Machine-learning estimates (not first-principles results).

Calculations on the Ni₂Si(100) [Pnma]/FeSi(100) [P2₁3] interface with ML-r2SCAN+rVV10 with HSE06 band edges (remark: this method failed a lab check) yield a hole barrier of 0.63 eV.
Calculations on MgBe3Te4 in P-43m with ML-r2SCAN yield a vibrational free energy (600 K) of -124 meV/atom.
Calculations on orthorhombic HgBeSe₂ in Pna2₁ with ML-r2SCAN yield an electronic polarisability of 14.9 Å³ per formula unit.
With ML-r2SCAN+rVV10, we obtain for tetragonal In₂TlSb₃ in I4̄m2 a vibrational free energy (1000 K) of -540 meV/atom.